Estimates for ideal, clean interfaces

cubic HfW2(100)/TaN(10-11) [P-62m] by ML-r2SCAN+rVV10 => work of separation W_sep 4.55 J/m2
P63/mcm Zr5Si3(10-10) on P-3m1 Ta2C(0001) by ML-r2SCAN+rVV10 => work of separation W_sep 4.72 J/m2
rhombohedral RbDyO2(10-14)/rock-salt KI(110) by ML-r2SCAN+rVV10 => work of separation W_sep 0.31 J/m2
tetragonal MoO2(100)/perovskite YScO3(110) by ML-r2SCAN+rVV10 (remark: this method failed a lab check: work of separation) => work of separation W_sep 1.6 J/m2
hexagonal Hf5Si3(10-10)/orthorhombic P(010) by ML-r2SCAN+rVV10 (remark: this method failed a lab check: work of separation) => work of separation W_sep 3.05 J/m2
cubic PdCu3(110)/cubic YB12(111) by ML-r2SCAN+rVV10 => work of separation W_sep 3.85 J/m2
hexagonal Ru(10-10)/rhombohedral Ni3Se2(10-11) by ML-r2SCAN+rVV10 => work of separation W_sep 2.97 J/m2
α-Ti3AlC2(0001)/rhombohedral Ba2NF(0001) by ML-r2SCAN+rVV10 (remark: this method failed a lab check: work of separation) => work of separation W_sep 1.53 J/m2
Zr(0001) deposited on NiSi2(110) by ML-r2SCAN+rVV10 (remark: this method has passed no lab check, and failed one on pairs that react) => work of separation W_sep 4.01 J/m2
hexagonal Ru7B3(10-10)/β-FeSi2(010) by ML-r2SCAN+rVV10 (remark: this method failed a lab check: work of separation) => work of separation W_sep 4.3 J/m2
hexagonal NbAu2(10-10)/tetragonal Bi2O2Te(112) by ML-r2SCAN+rVV10 (remark: this method failed a lab check: work of separation) => work of separation W_sep 3 J/m2
bcc W(110)/hexagonal Mo2GaC(0001) by ML-r2SCAN+rVV10 => work of separation W_sep 6.01 J/m2
cubic LiZn(111)/hexagonal TaB2(10-11) by ML-r2SCAN+rVV10 => work of separation W_sep 1.91 J/m2
cubic SrHg(100)/orthorhombic SrBi2Ta2O9(100) by ML-r2SCAN+rVV10 (remark: this method failed a lab check: work of separation) => work of separation W_sep 2.41 J/m2
cubic NiMnSb(111)/cubic NaBr(110) by ML-r2SCAN+rVV10 (remark: this method failed a lab check: work of separation) => work of separation W_sep 0.63 J/m2
hexagonal Ta2AlC(0001)/cubic HoTl(111) by ML-r2SCAN+rVV10 => work of separation W_sep 3.24 J/m2
La(111) deposited on Li2SiO3(100) by ML-r2SCAN+rVV10 (remark: this method failed a lab check: a work of adhesion's change between two substrates) => work of separation W_sep 0.69 J/m2
cubic YP(100)/cubic BaNbO3(110) by ML-r2SCAN+rVV10 => work of separation W_sep 1.12 J/m2
Pm-3m HoHg(110) on P4/nmm SnO(001) by ML-r2SCAN+rVV10 (remark: this method failed a lab check: work of separation) => work of separation W_sep 1.18 J/m2
Ti(0001) deposited on PtCoO2(11−20) by ML-r2SCAN+rVV10 (remark: this method has passed no lab check, and failed one on pairs that react) => work of separation W_sep 5.2 J/m2
monoclinic Zn3Mo2O9(101)/cubic CaO(100) by ML-r2SCAN+rVV10 => work of separation W_sep 0.71 J/m2
Re(0001) on Nb-ended Nb2AlC(0001) (211 MAX structure) by ML-r2SCAN+rVV10 (remark: this method has passed no lab check, and failed one on pairs that react) => work of separation W_sep 5.5 J/m2
NaTl-type LiGa(111)/orthorhombic BaPd(111) by ML-r2SCAN+rVV10 => work of separation W_sep 1.11 J/m2
cubic FeNi3(100)/hexagonal VP(10-10) by ML-r2SCAN+rVV10 => work of separation W_sep 3.74 J/m2